Surrogate-model predictions

According to estimated r2SCAN+rVV10, R3̄m PdCoO₂(011̄2) on top of Fm3̄m chromium nitride (100) (remark: this method failed a lab check: work of separation) has a work of separation (WoS) of 2.86 J/m^2.

At the estimated r2SCAN+rVV10 level, Cmcm YSi(010) on Pnma Co2Si(101) shows a work of separation (WoS) of 3.42 J/m^2.